crystal	space group	theory	G [GPa]
DyIr2Mg2	P21/c	ML-DFT-r2SCAN	40.0
O32SiSr3V12	C2/m	ML-r²SCAN+U	42.1
Cs8Po	I4/m	ML-DFT-r2SCAN	3.72
Au2CuIn	P4/mmm	ML-DFT-r2SCAN	20.7